Machine-learning estimates, not calculations

{"compound": "sinoite (Si₂N₂O)", "system": "I-on-N substitution adjacent to a Fe-on-Si substitution (IN–FeSi)", "method": "ML-predicted HSE06", "binding energy (positive if they attract) (Fe_Si(-1) + I_N(0) → Fe_Si–I_N(-1)) [eV]": 1.6}
{"compound": "HfSiO4", "space_group": "I41/amd", "system": "Ag migration by the interstitial mechanism, zircon-type, charge +2", "method": "ML-predicted r2SCAN", "migration barrier [eV]": 0.29}
{"compound": "zinc-blende GaAs", "space_group": "F-43m", "system": "interstitial Li next to interstitial Li", "method": "surrogate HSE06", "remark": "shallow levels aren't counted", "transition level above valence band (+2/0) [eV]": 1.26}
{"compound": "hexagonal La₂O₃", "space_group": "No. 164", "system": "Se-on-O substitution adjacent to a C-on-La substitution (SeO–CLa)", "method": "estimated HSE06", "remark": "shallow levels aren't counted", "transition level below conduction band (-1/-3) [eV]": 1.29}
{"compound": "diamond-cubic Ge", "space_group": "No. 227", "system": "vanadium at a substitutional site adjacent to Te at a substitutional site", "method": "ML-HSE06", "binding energy (positive if they attract) (Fermi level at the conduction band's bottom) [eV]": 1.18}
{"compound": "alpha-quartz SiO₂", "space_group": "No. 154", "system": "Se-on-O substitution adjacent to a Be-on-Si substitution (SeO–BeSi)", "method": "surrogate HSE06", "binding energy (positive if they attract) (Be_Si(0) + Se_O(0) → Be_Si–Se_O(0)) [eV]": 4.3}
{"compound": "zinc-blende InP", "system": "Se-on-P substitution adjacent to a F-on-P substitution (SeP–FP)", "method": "surrogate HSE06", "remark": "shallow levels aren't counted", "transition level above valence band (+3/+1) [eV]": 0.53}
{"compound": "Ga2O3", "space_group": "C2/m", "system": "Br migration by the vacancy mechanism, β-phase, on O's site, paired with a vacancy of O, charge +3", "method": "ML-r2SCAN", "migration barrier [eV]": 2.21}
{"compound": "3C-SiC", "space_group": "F-43m", "system": "vacancy of C next to interstitial vanadium (V, which isn't a vacancy)", "method": "ML-predicted HSE06", "binding energy (positive if they attract) (Fermi level at mid-gap) [eV]": 1.41}
{"compound": "alpha-Al2O3", "space_group": "R-3c", "system": "Be on Al's site next to a vacancy of O", "method": "ML-estimated HSE06", "binding energy (positive if they attract) (Be_Al(-1) + v_O(+1) → Be_Al–v_O(0)) [eV]": 1.09}
{"compound": "C", "space_group": "Fd-3m", "system": "Te on C's site next to interstitial Cu", "method": "surrogate HSE06", "remark": "shallow levels aren't counted", "transition level below conduction band (+1/0) [eV]": 1.44}
{"compound": "ceria (CeO₂)", "space_group": "No. 225", "system": "N-on-O substitution adjacent to a La-on-Ce substitution (NO–LaCe)", "method": "ML-HSE06", "remark": "shallow levels aren't counted", "transition level below conduction band (+6/+4) [eV]": 2.84}